Estimates, from a fitted model

Table. ML-estimated E_g [eV].
NaAuI₄: 1.27
RbHgP: 0.57
C2/m BiI0.16Br0.84: 0.26
K₅TaO₅: 3.71
AgCdAsSe₃: 1.57
Li2C0.92Al0.08O3: 7.14
Ba₃Ag₂Se₄: 2.18
Ta₀.₁V₀.₉S₂: 0.55
BaGdCu₀.₇Ag₀.₃Se₃: 1.94
Cs2KRbS5: 2.33
Na₂ScSi₂O₆F: 6.67
Cs₂MnSiSe₄: 2.62
Li2GeS3: 3.26
CeAlS3: 2.02
Rb₂Cu₂Sn₀.₄Ba₀.₆Te₄: 0.83
Ba₀.₂₁Pb₀.₇₉Se: 0.74
monoclinic GeSe₁.₃Te₀.₇O₆ (P2₁/c): 4.49
NaCuBO₃: 2.24
CaCuSO: 1.59
Nd₄Ga₂O₉: 4.78
Al₁.₉SiB₀.₁O₅: 8.98
GaSn₂Bi₃Se₈: 0.67
Sc0.96Lu0.04AlTe3: 1.00
Fe₁.₅Sb₀.₅Te₃: 0.21